Calculated results with some random noise added

F on O's site next to F on O's site in rhombohedral LaAlO3 (space group R-3c) was studied in approximate HSE06, where its E_bind (positive means attraction) for neutral defects equals -0.01 eV.

Within approximate HSE06, gallium substituting for aluminum adjacent to silicon substituting for aluminum in aluminum nitride (AlN) is found to have an E_bind (positive means attraction) for Ga_Al (q = 0) + Si_Al (q = +1) ⇌ (Ga_Al–Si_Al) (q = +1) of 0.03 eV.

Cl on S's site next to Na on Zn's site in zinc-blende ZnS (space group F-43m) was studied in approximate HSE06, where its E_bind (positive means attraction) for neutral defects equals 4.6 eV.

Within approximate HSE06, Mg on Al's site next to a vacancy of Al in α-Al2O3 (space group R-3c) (remark: Mg_Al–v_Al can rearrange into a lower defect; v_Al can rearrange into a lower defect) is found to have an E_bind (positive means attraction) for Mg_Al (q = -1) + V_Al (q = 0) ⇌ (Mg_Al–V_Al) (q = -1) of 0.5 eV.

Within approximate HSE06, phosphorus substituting for carbon adjacent to sulfur substituting for carbon in 4H-SiC is found to have an E_bind (positive means attraction) for P_C (q = +1) + S_C (q = 0) ⇌ (P_C–S_C) (q = +1) of -0.12 eV.

Lanthanum substituting for strontium adjacent to sodium substituting for strontium in tetragonal TiSrO3 (space group I4/mcm) was studied in approximate HSE06 (remark: sensitive to the host's soft mode; the perfect host can distort, which the reference lacks), where its E_bind (positive means attraction) for La_Sr (q = +1) + Na_Sr (q = -1) ⇌ (La_Sr–Na_Sr) (q = 0) equals -0.03 eV.

Within approximate HSE06, magnesium substituting for titanium adjacent to magnesium substituting for titanium in rutile TiO2 (remark: sensitive to the host's soft mode; Mg_Ti–Mg_Ti(-4) may not be converged) is found to have an E_bind (positive means attraction) for Mg_Ti (q = -2) + Mg_Ti (q = -2) ⇌ (Mg_Ti–Mg_Ti) (q = -4) of -0.06 eV.

Within approximate HSE06, hafnium substituting for germanium adjacent to a vacancy on the germanium sublattice in quartz-type GeO2 (remark: v_Ge can rearrange into a lower defect) is found to have an E_bind (positive means attraction) for Hf_Ge (q = 0) + V_Ge (q = -1) ⇌ (Hf_Ge–V_Ge) (q = -1) of 2.5 eV.

Magnesium substituting for zinc adjacent to a vacancy on the zinc sublattice in indium gallium zinc oxide (InGaZnO4) (space group P2/m) (ordered mixed crystal) was studied in approximate HSE06, where its E_bind (positive means attraction) for Mg_Zn (q = 0) + V_Zn (q = -2) ⇌ (Mg_Zn–V_Zn) (q = -2) equals -0.18 eV.

Al on Zr's site next to Ga on Zr's site in monoclinic ZrO2 (space group P21/c) was studied in approximate HSE06 (remark: the host may rearrange around Al_Zr–Ga_Zr(+2); the host may rearrange around Al_Zr(+1); the host may rearrange around Ga_Zr(+1)), where its E_bind (positive means attraction) for Al_Zr (q = +1) + Ga_Zr (q = +1) ⇌ (Al_Zr–Ga_Zr) (q = +2) equals 1.96 eV.

Within approximate HSE06, Cl on O's site next to Cl on O's site in beta-Ga2O3 (space group C2/m) is found to have an E_bind (positive means attraction) for neutral defects of -0.28 eV.

Aluminum substituting for indium adjacent to silicon substituting for indium in c-In2O3 was studied in approximate HSE06, where its E_bind (positive means attraction) for Al_In (q = +1) + Si_In (q = +1) ⇌ (Al_In–Si_In) (q = +2) equals 0.61 eV.

Within approximate HSE06, a vacancy on the gallium sublattice adjacent to a hydrogen interstitial defect in gallium nitride (GaN) is found to have an E_bind (positive means attraction) for V_Ga (q = -2) + H_i (q = +1) ⇌ (V_Ga–H_i) (q = -1) of 3.82 eV.

C on As's site next to In on Ga's site in zinc-blende GaAs (space group F-43m) was studied in approximate HSE06, where its E_bind (positive means attraction) for E_F = E_v + E_g/2 equals -0.34 eV.

Lanthanum substituting for zirconium adjacent to lanthanum substituting for zirconium in ZrSiO4 (space group I4_1/amd) was studied in approximate HSE06, where its E_bind (positive means attraction) for La_Zr (q = -1) + La_Zr (q = -1) ⇌ (La_Zr–La_Zr) (q = -2) equals -0.43 eV.

Al on Mg's site next to F on O's site in MgO (space group Fm-3m) was studied in approximate HSE06, where its E_bind (positive means attraction) for Al_Mg (q = +1) + F_O (q = +1) + 2 e⁻ ⇌ (Al_Mg–F_O) (q = 0) equals 0.68 eV.

F on O's site next to P on Si's site in HfSiO4 (space group I41/amd) was studied in approximate HSE06, where its E_bind (positive means attraction) for F_O (q = +1) + P_Si (q = +1) ⇌ (F_O–P_Si) (q = +2) equals -1.21 eV.

Within approximate HSE06, zirconium substituting for silicon adjacent to zirconium substituting for silicon in low quartz (SiO2) is found to have an E_bind (positive means attraction) for Zr_Si (q = -1) + Zr_Si (q = 0) ⇌ (Zr_Si–Zr_Si) (q = -1) of -0.07 eV.

Lutetium substituting for hafnium adjacent to zirconium substituting for hafnium in monoclinic HfO2 (space group P2_1/c) was studied in approximate HSE06, where its E_bind (positive means attraction) for E_F = E_v + E_g/2 equals 0.1 eV.

Within approximate HSE06, Re on W's site next to a vacancy of W in 2H-WSe2 (space group P63/mmc) (remark: the donor level of Re_W is probably too deep) is found to have an E_bind (positive means attraction) for Re_W (q = +1) + V_W (q = -2) ⇌ (Re_W–V_W) (q = -1) of 0.91 eV.

Within approximate HSE06, magnesium substituting for hafnium adjacent to tantalum substituting for hafnium in ordered Hf0.5Zr0.5O2 (space group Pc) (ordered mixed crystal) (remark: the host may rearrange around Mg_Hf–Ta_Hf(+2); the host may rearrange around Mg_Hf(+1); a lower state of Mg_Hf(+1) may be missing) is found to have an E_bind (positive means attraction) for Mg_Hf (q = +1) + Ta_Hf (q = +1) ⇌ (Mg_Hf–Ta_Hf) (q = +2) of 0.1 eV.

Within approximate HSE06, carbon substituting for phosphorus adjacent to phosphorus on the indium site in indium phosphide (InP) is found to have an E_bind (positive means attraction) for C_P (q = -1) + P_In (q = +2) ⇌ (C_P–P_In) (q = +1) of 0.87 eV.

Aluminum substituting for boron adjacent to magnesium substituting for boron in h-BN was studied in approximate HSE06 (remark: Al_B–Mg_B(+1) has rearranged away from the named sites), where its E_bind (positive means attraction) for Al_B (q = 0) + Mg_B (q = +1) ⇌ (Al_B–Mg_B) (q = +1) equals 0.72 eV.

Within approximate HSE06, aluminum substituting for silicon adjacent to a vacancy on the nitrogen sublattice in beta-Si3N4 is found to have an E_bind (positive means attraction) for Al_Si (q = -1) + V_N (q = +1) ⇌ (Al_Si–V_N) (q = 0) of 1.28 eV.